non-crystalline indium hafnium oxide (Hf/(In+Hf) = 0.16)
functional: ML-r2SCAN+rVV10
remark: a learned potential made the glass
formation energy E_f: -2.14 eV per atom